Surrogate-model predictions

I4/mcm Cr5B3(101)/P-4m2 Ga2AsP(100) [zincblende (110)] interface by ML-estimated r2SCAN+rVV10 (remark: this method failed a lab check: work of separation) => work per unit area to separate the interface into two free surfaces 2.92 J/m²
P-3m1 AgScSe2(10-12) on Fm-3m MgSe(100) by ML-estimated r2SCAN+rVV10 => work per unit area to separate the interface into two free surfaces 0.73 J/m²
P213 RhSi(110)/P6/mmm YSi2(10-11) interface by ML-estimated r2SCAN+rVV10 => work per unit area to separate the interface into two free surfaces 1.95 J/m²
P63mc BeO(10-10) on C2/m Ga4GeO8(20-1) by ML-estimated r2SCAN+rVV10 => work per unit area to separate the interface into two free surfaces 0.68 J/m²
Fm-3m ZrC(100)/Fm-3m LaH2(111) interface by ML-estimated r2SCAN+rVV10 => work per unit area to separate the interface into two free surfaces 1.88 J/m²
P63/mmc Dy(10-10) on Pm-3m ErMg(100) by ML-estimated r2SCAN+rVV10 => work per unit area to separate the interface into two free surfaces 2.16 J/m²
Im-3m Nb(110) on Pm-3m Ti3AlN(110) by ML-estimated r2SCAN+rVV10 => work per unit area to separate the interface into two free surfaces 4.2 J/m²
P21/c Ba3As14(010)/Fm-3m KI(110) interface by ML-estimated r2SCAN+rVV10 => work per unit area to separate the interface into two free surfaces 0.32 J/m²
Fm-3m YH2(110)/P63/mmc Ti(0001) interface by ML-estimated r2SCAN+rVV10 => work per unit area to separate the interface into two free surfaces 2.4 J/m²
Cmcm ZrSi2(010)/P4/mbm YB4(001) interface by ML-estimated r2SCAN+rVV10 => work per unit area to separate the interface into two free surfaces 4.63 J/m²
I-42d AgGaS2(101)/F-43m AlSb(110) interface by ML-estimated r2SCAN+rVV10 => work per unit area to separate the interface into two free surfaces 0.89 J/m²
P63/mmc AuSn(10-11)/Pnnm Zr2Se(010) interface by ML-estimated r2SCAN+rVV10 => work per unit area to separate the interface into two free surfaces 2.42 J/m²
Fm-3m NbN(100)/P4/mbm Nb3Si2(100) interface by ML-estimated r2SCAN+rVV10 => work per unit area to separate the interface into two free surfaces 2.88 J/m²
Pm-3m RuAl(100)/Fd-3m LaMg2(100) interface by ML-estimated r2SCAN+rVV10 => work per unit area to separate the interface into two free surfaces 3.8 J/m²
Im-3m Na(110)/I41/amd ScVO4(101) interface by ML-estimated r2SCAN+rVV10 (remark: this method failed a lab check: work of separation) => work per unit area to separate the interface into two free surfaces 1.3 J/m²
Cmcm Pd3Te2(021)/C2/m Lu2Si2O7(110) interface by ML-estimated r2SCAN+rVV10 (remark: this method failed a lab check: work of separation) => work per unit area to separate the interface into two free surfaces 0.65 J/m²
P42/mnm MoO2(101)/I-42d CuAlSe2(103) interface by ML-estimated r2SCAN+rVV10 (remark: this method failed a lab check: work of separation) => work per unit area to separate the interface into two free surfaces 1.62 J/m²
Pd(111) in contact with Mo2N(001) by ML-estimated r2SCAN+rVV10 (remark: this method has passed no lab check, and failed one on pairs that react) => reversible work per unit area to separate the interface into two free surfaces 3.77 J/m²
P42/mnm CoGa3(111)/Pnma Sn2S3(001) interface by ML-estimated r2SCAN+rVV10 (remark: this method failed a lab check: work of separation) => work per unit area to separate the interface into two free surfaces 0.63 J/m²
P21/c Co2Al9(001)/Cmcm NiB(010) interface by ML-estimated r2SCAN+rVV10 => work per unit area to separate the interface into two free surfaces 3.18 J/m²
Fm-3m YSe(100)/F-43m VFeSb(100) interface by ML-estimated r2SCAN+rVV10 (remark: this method failed a lab check: work of separation) => work per unit area to separate the interface into two free surfaces 2.2 J/m²
P63/mmc InSe(0001) on F-43m ZnSe(111)A by ML-estimated r2SCAN+rVV10 => work per unit area to separate the interface into two free surfaces 0.34 J/m²
P63/mmc Mo2GaC(0001)/Pbca ZnSb(001) interface by ML-estimated r2SCAN+rVV10 (remark: this method failed a lab check: work of separation) => work per unit area to separate the interface into two free surfaces 2.75 J/m²
Pm-3m ScAl3(110)/P63/mmc Be(0001) interface by ML-estimated r2SCAN+rVV10 => work per unit area to separate the interface into two free surfaces 2.41 J/m²
Pm-3m ZrRh3(100)/P42/mnm MoO2(100) interface by ML-estimated r2SCAN+rVV10 => work per unit area to separate the interface into two free surfaces 2.56 J/m²
Pm-3m MgAg(110) on Cmcm ZrSi(010) by ML-estimated r2SCAN+rVV10 => work per unit area to separate the interface into two free surfaces 2.1 J/m²
Fm-3m Ni(100) on Fd-3m LiGa(100) by ML-estimated r2SCAN+rVV10 => work per unit area to separate the interface into two free surfaces 3.13 J/m²
Cmcm ScGe2(010)/P-3m1 CaZn2P2(10-11) interface by ML-estimated r2SCAN+rVV10 (remark: this method failed a lab check: work of separation) => work per unit area to separate the interface into two free surfaces 1.54 J/m²
Pm-3m CsAu(110) on Pnma LaYO3(100) by ML-estimated r2SCAN+rVV10 => work per unit area to separate the interface into two free surfaces 0.77 J/m²
P42/nmc HfO2(001) on Pnma SrZrO3(010) by ML-estimated r2SCAN+rVV10 => work per unit area to separate the interface into two free surfaces 1.73 J/m²
Fm-3m Ag(111)/Pnma P2O5(100) interface by ML-estimated r2SCAN+rVV10 (remark: this method failed a lab check: work of separation) => work per unit area to separate the interface into two free surfaces 0.22 J/m²
P6/mmm YSi2(10-11)/Pnma Ir3Si4(100) interface by ML-estimated r2SCAN+rVV10 => work per unit area to separate the interface into two free surfaces 2.28 J/m²